Ir$_{2}$ZnGa (Pmma) / ML-r²SCAN / worst-axis resistivity scaling figure of merit ρ$_{0}$ × λ: 13 ×10⁻¹⁶ Ω m²
Sr$_{2}$Ag$_{2}$Ge (C2/m) / ML-r²SCAN / worst-axis resistivity scaling figure of merit ρ$_{0}$ × λ: 73 ×10⁻¹⁶ Ω m²
YSrZn$_{2}$In$_{2}$ (P$\bar{3}$m1) / ML-r²SCAN / worst-axis resistivity scaling figure of merit ρ$_{0}$ × λ: 27 ×10⁻¹⁶ Ω m²
Y3Ni2Ga9 (Immm) / ML-r²SCAN / worst-axis resistivity scaling figure of merit ρ$_{0}$ × λ: 31 ×10⁻¹⁶ Ω m²